PtHg3Cs2Se5 (RT): ML-estimated fundamental gap = 1.7 electron volts
Se0.6O0.4 (RT): ML-estimated fundamental gap = 2.4 electron volts